Properties predicted by machine learning for known or invented materials (not first-principles results)

Calculations on the BaPt11Au (041) surface (C2/m) with ML-r2SCAN yield a work function of 4.74 eV.